crystal & theory & result \\
\hline
cubic CaF2(110)/ferroelectric orthorhombic HfO2(110), fit 2 & ML-r2SCAN+rVV10 with HSE06 band edges & VBO (CaF2 − HfO2) -2.8 eV \\
InSe(0001) [P63/mmc]/columbite CaNb2O6(010) & ML-r2SCAN+rVV10 with HSE06 band edges & VBO (InSe − CaNb2O6) 2.8 eV \\
orthorhombic BaMgF4(010)/cubic SrTiO3(110) & ML-r2SCAN+rVV10 with HSE06 band edges & VBO (BaMgF4 − SrTiO3) -3.2 eV \\
hexagonal SrAgP(0001)/hexagonal WSe2(0001) & ML-r2SCAN+rVV10 with HSE06 band edges & VBO (SrAgP − WSe2) 1.3 eV \\
tetragonal Ba2SnO4(001)/cubic Sc2O3(110), fit 2 & ML-r2SCAN+rVV10 with HSE06 band edges & VBO (Ba2SnO4 − Sc2O3) 0.1 eV \\
orthorhombic CaZrO3(001)/cubic ZrO2(110) & ML-r2SCAN+rVV10 with HSE06 band edges & VBO (CaZrO3 − ZrO2) -0.5 eV \\
NaCl-type NaH(100)/monoclinic As2Te3(001) & ML-r2SCAN+rVV10 with HSE06 band edges & VBO (NaH − As2Te3) -0.7 eV \\
Pm-3m LaAlO3(100) on P42/mnm NiF2(100) & ML-r2SCAN+rVV10 with HSE06 band edges & VBO (LaAlO3 − NiF2) 0.8 eV \\